Crystal & Space group & Case & Theory & Remark & Result \\
\hline
Ca2OS & P4/nmm, No. 129 & - & ML-HSE06 & - & estimated Eg 3.96 eV \\
Rb3LiCr2O8 & Cm & - & ML-r2SCAN, quasi-harmonic to first order & - & average linear CTE at 300 K (r2SCAN) 26.3 ×10⁻⁶ K⁻¹ \\
Fm-3m Pd (110) contact to F-43m NbFeSb (110) & - & - & ML-r2SCAN+rVV10 with HSE06 band edges & this method failed a lab check & Schottky barrier height for electrons 0.62 eV \\
CuPd(110) on ZrO2-ended BaZrO3(001) (cubic perovskite structure) & - & - & ML-r2SCAN+rVV10 with HSE06 band edges & - & Schottky barrier height for electrons 2.08 eV \\
ScNi2Sn & Fm-3m & Ni and Sc on each other's sites, charge: 0 & ML-r2SCAN & - & energy cost of swapping two nearby atoms 2.21 eV \\
NaScMo2O8 & I-4, No. 82 & - & ML-r2SCANh & - & clamped-ion dielectric permittivity ε(∞) 4.17 \\
Sb3N5 & C2/c, No. 15 & Si_N & ML-HSE06 & further charges may be stable & (0/−1) level relative to the valence band maximum 1.06 eV \\
ScInWS3 & P212121, No. 19 & neutral V_S, under sulfur-rich conditions & ML-r2SCAN+rVV10 & - & defect formation enthalpy ΔHf 3.60 eV \\